Estimates, from a fitted model

The tabulated ML-estimated thermal conductivity of SnMgAs₂ (I-42d) is 24.8 W/m·K.
The tabulated ML-estimated thermal conductivity of La2Si3Ni3O12 is 1.85 W/m·K.
The tabulated ML-estimated thermal conductivity of Zn0.77Cd0.23S (P63mc) is 3.32 W/m·K.
The tabulated ML-estimated thermal conductivity of AgRb₃Te₂ is 0.94 W/m·K.
The tabulated ML-estimated thermal conductivity of Hg(SbTe2)2 is 0.65 W/m·K.
The tabulated ML-estimated thermal conductivity of Tl₂Ge₂Bi₂Se₃S₅ is 0.483 W/m·K.
The tabulated ML-estimated thermal conductivity of Ce₀.₁₆La₁.₈₄C₂.₉₃₁ is 10.4 W/m·K.